Machine-learning estimates, not calculations

When the complex formed by Te substituting for Si and Be substituting for C in zinc-blende SiC is calculated with ML-predicted HSE06 (remark: shallow levels aren't counted), the (0/1+) level relative to the valence band maximum is 0.58 eV.
We ran ML-predicted HSE06 on the complex formed by Mn substituting for Al and Ba substituting for Al in theta-Al2O3 (remark: shallow levels aren't counted) and found that its (2-/1-) level relative to the valence band maximum is 4.06 eV.
We ran ML-estimated HSE06 on the complex formed by Lu substituting for Hf and K substituting for Hf in monoclinic HfO2 in P2_1/c, monoclinic and found that its association energy (positive = bound) for (K_Hf-Lu_Hf)^1- from K_Hf^0 + Lu_Hf^1- is 0.34 eV.